Machine-learning estimates, not calculations

* P6/mmm YSi2(10-10) on I4/mcm SrS2(001): surrogate r2SCAN+rVV10 (remark: this method failed a lab check: work of separation) work of separation (WoS) 1.42 J m⁻²
* Im-3m Ta(100) on I41/amd TiO2(112): surrogate r2SCAN+rVV10 (remark: this method failed a lab check: work of separation) work of separation (WoS) 2.3 J m⁻²
* Pm-3m ThRh3(100) on P63/mmc Hf2S(0001): surrogate r2SCAN+rVV10 work of separation (WoS) 6.28 J m⁻²
* film of Li(100) on BaTe(100): surrogate r2SCAN+rVV10 (remark: this method failed a lab check: work of separation) work of separation (WoS) 0.53 J m⁻²
* film of TaSb2(20-1) on HfW2(110): surrogate r2SCAN+rVV10 work of separation (WoS) 3.34 J m⁻²
* film of Ti(0001) on PtCoO2(01-12): surrogate r2SCAN+rVV10 work of separation (WoS) 5.13 J m⁻²
* film of Tm(0001) on TaSi2(10-10): surrogate r2SCAN+rVV10 work of separation (WoS) 3.63 J m⁻²
* film of CoAsS(010) on LiZnP(110): surrogate r2SCAN+rVV10 work of separation (WoS) 0.82 J m⁻²
* P6/mmm AlB2(10-12) on Fm-3m NbN(100): surrogate r2SCAN+rVV10 work of separation (WoS) 2.47 J m⁻²
* film of MgH2(100) on Ag2BaS2(0001): surrogate r2SCAN+rVV10 work of separation (WoS) 0.59 J m⁻²
* Im-3m K(110) on P4/mmm TaRu(101): surrogate r2SCAN+rVV10 work of separation (WoS) 1.11 J m⁻²
* Pbam Y4C5(100) on Pbam Ru5Si3(110): surrogate r2SCAN+rVV10 work of separation (WoS) 2.55 J m⁻²
* film of Y5Ge3(10-10) on SrZnO2(001): surrogate r2SCAN+rVV10 (remark: this method failed a lab check: work of separation) work of separation (WoS) 2 J m⁻²
* F-43m CuI(110) on P3121 BaZnO2(0001): surrogate r2SCAN+rVV10 work of separation (WoS) 0.54 J m⁻²
* film of K2PtS2(001) on BaBr2(100): surrogate r2SCAN+rVV10 work of separation (WoS) 0.28 J m⁻²
* film of ZnSe(100) on CeO2(110): surrogate r2SCAN+rVV10 work of separation (WoS) 1.15 J m⁻²